Predictions of a model fitted to DFT for known or invented materials (not simulated directly).

dibismuth tritelluride (#166) by ML-HSE06 + SOC → effective hole mass 0.210 m_e
Cu3Ga3Ge5P8S4 (#5) by ML-HSE06 with spin-orbit coupling where it matters, averaged at 300 K, over all directions → ⟨m_h*⟩ (HSE06) 0.51 m_e